Compound & Space group & System & Theory & Remark & Result \\
\hline
WRh2Ir & Amm2 & - & ML-r²SCAN & - & modulus of rigidity 161 GPa \\
Rh & #225 & single molybdenum impurity atom & ML-r²SCAN & - & heat of solution with respect to the pure elemental solute -1.0 eV \\
Bi in the Cu matrix (T = 500 K) & - & - & ML-r²SCAN & - & segregation free energy at grain boundaries (ΔF_seg) -1.0 eV \\
Pt(111) deposited on ZrN(110) & - & - & ML-r2SCAN+rVV10 & this method failed a lab check & separation work 4.2 J m⁻² \\
LaSi on amorphous SiO2 & - & - & ML-r²SCAN & a learned potential made the glass; this method failed a lab check & effective workfunction Φ_eff 3.1 eV \\
body-centered cubic Mo & - & single rhodium impurity atom & ML-r²SCAN & - & heat of solution with respect to the pure elemental solute 0.6 eV \\
Ge24Sb12P27Te37 glass (at.%) & - & - & an ML model of a learned potential & - & dens. 5.1 g/cm3 \\
Li2PdO6H6 & #147 & - & ML-r2SCAN+rVV10 & - & m_h 4 m_0 \\
BaTiO3 & P4mm & Ba migration by the interstitial mechanism, charge: 2, path: the easiest & ML-r2SCAN on a learned potential's paths & - & migration energy barrier 0.3 eV \\
monolayer α-In2Se3 (octahedral In down) on Ir(110) & - & - & ML-r2SCAN+rVV10 & - & W_ad (unrelaxed) 2.5 J m⁻² \\
In3Au5La2 & #72 & - & ML-r²SCAN & - & bare plasma frequency ω_pl 3.3 eV \\
tetragonal Ta2Ni(211) on a rhombohedral NiBr2(0001) substrate & - & - & ML-r2SCAN+rVV10 with HSE06 band edges & this method failed a lab check & electron barrier height 1.0 eV \\